According to ML-DFT-r2SCAN, Ca16Ce7Sm (P-6m2, #187) has a L* of 82.9.

At the ML-DFT-r2SCAN level, Ti6SiAg2IrPt6 (R3m, #160) shows a L* of 76.7.

At the ML-DFT-r2SCAN level, Sc2Ni3As4 (P1) shows a L* of 75.7.

According to ML-DFT-r2SCAN, TaRh2Zn (I4/mmm, #139) has a L* of 76.7.

At the ML-DFT-r2SCAN level, Ba9Sr2Y4Ga4Au8 (C2/m, #12) shows a L* of 77.4.

At the ML-r2SCAN+rVV10 level, K3NiP2 (C2/c, #15) shows a L* of 58.2.

According to ML-DFT-r2SCAN, CaHfOsPt2 (P21, #4) has a L* of 76.3.

According to ML-DFT-r2SCAN, Ba3Ga6Ir5 (P2/m, #10) has a L* of 76.1.

According to ML-DFT-r2SCAN, W4Mn5Pd (P4/mmm, #123) has a L* of 80.5.

At the ML-DFT-r2SCAN level, YMg3Ga2 (P-62m, #189) shows a L* of 83.8.

At the ML-DFT-r2SCAN level, SmRuGe (P4/nmm, #129) shows a L* of 73.5.

At the ML-DFT-r2SCAN level, CaSnPd2Ge2 (P-3m1, #164) shows a L* of 82.3.

According to ML-DFT-r2SCAN, La2PdCuP2 (P6/mmm, #191) has a L* of 72.1.

According to ML-DFT-r2SCAN, YMg4Pt15 (P4/mmm, #123) has a L* of 82.5.

According to ML-r2SCAN+rVV10, Ba4La2GaSb5P (P-62m, #189) has a L* of 66.5.

According to ML-DFT-r2SCAN, Cu5AuGa2 (I4/mmm, #139) has a L* of 85.0.

At the ML-DFT-r2SCAN level, Sr9Ca9Fe4Ni5Pd12 (I4/mmm, #139) shows a L* of 77.6.

At the ML-DFT-r2SCAN level, TiAg6Zn (C2/m, #12) shows a L* of 83.8.

According to ML-DFT-r2SCAN, Ti4Cr2GaIr (P4/mmm, #123) has a L* of 79.5.

According to ML-DFT-r2SCAN, La6Mg22Co (Fm-3m, #225) has a L* of 86.5.

At the ML-DFT-r2SCAN level, SrCaLa4Rh2 (P4/mmm, #123) shows a L* of 73.9.

According to ML-DFT-r2SCAN, Cu3In4Al (I4/mmm, #139) has a L* of 91.4.

At the ML-DFT-r2SCAN level, La2Ta6GaGe12N2 (P1, #1) shows a L* of 76.5.

According to ML-DFT-r2SCAN, Ra2CaRuO6 (Fm-3m) has a L* of 58.5.

According to ML-DFT-r2SCAN, InTa3Se6 (P-62m, #189) has a L* of 63.1.

At the ML-DFT-r2SCAN level, Sc5Co4Ag (P4/mmm, #123) shows a L* of 72.8.

According to ML-DFT-r2SCAN, Pd2CuHg2 (I4/mmm, #139) has a L* of 79.4.

At the ML-DFT-r2SCAN level, Hf2W3Sn (Cm, #8) shows a L* of 77.8.

At the ML-DFT-r2SCAN level, Zr2Pd2Si (P4/mbm, #127) shows a L* of 79.5.

At the ML-DFT-r2SCAN level, CaCu5In (R-3m, #166) shows a L* of 85.6.

At the ML-DFT-r2SCAN level, Rh5Si2Te2 (Cmce, #64) shows a L* of 77.2.

According to ML-DFT-r2SCAN, YIrCu (Imma, #74) has a L* of 80.4.